These calculated values have been blurred a little, so none is exact

monoclinic HfO2, Al on Hf's site next to In on Hf's site / approximate HSE06 (remark: the host may rearrange around Al_Hf–In_Hf(0)) / transition level below conduction band (0/-2) 3.96 eV